# A fitted model's guesses for real and hypothetical materials (not simulated directly)

When Li6Sc4Zn3Ge3S22 (P1) is calculated with ML-r²SCANh, the estimated Eg (direct) is 2.67 eV.
When W2PdBi3 (C2/m) is calculated with ML-r2SCAN meta-GGA, the electronic density of states N(EF) with SO coupling is 0.530 per eV per atom.
We ran ML-HSE06+SOC on the junction between Si1−xGex (x = 0.65625) and InAs1−xPx (x = 0.5) grown on Si0.34375Ge0.65625(001) and found that its estimated band gap Eg of Si0.34375Ge0.65625 is 0.91 eV.
When La12MgGa3Ni6Ru2 (Pc) is calculated with ML-r2SCAN meta-GGA, the crystallographic density Dx is 6.87 g/cm3.
We ran ML-r2SCAN meta-GGA on Mg5ZnAl4 (P4/mmm) and found that its figure of merit ρλ along the optimal transport axis is 8.0 ×10⁻¹⁶ Ω m².
When Sr6MgPd (Amm2) is calculated with ML-r2SCAN meta-GGA, the electronic DOS g(EF) is 0.76 per eV per atom.
When IrGe (P43212) is calculated with ML-r2SCAN meta-GGA, the imaginary part of the dielectric constant due to interband transitions at 5 eV is 13.1.
When the (110) surface of CaSi2S5 (Cmce) (from the bulk band edges) is calculated with ML-r2SCAN meta-GGA, the electron affinity is 3.68 eV.
When La5AsTe4 (I4/mmm) is calculated with ML-r2SCAN meta-GGA, the unscreened Drude plasma energy is 3.99 eV.
We ran ML-r2SCAN meta-GGA on CaNi2Si3 (Cmcm) and found that its elastic modulus c66 is 61.5 GPa.
We ran ML-r²SCAN+rVV10 on P4/nmm BiOCl(001) on Ia-3 La2O3(110) and found that its minimum distance across the interface d_min is 2.97 angstrom.
When BaMoO2Br (Cmcm) is calculated with ML-r²SCAN+U shifted to the HSE06 gap, the ideal solar conversion efficiency of a 0.5 micron thick PV cell without phonon-assisted absorption is 0.4 %.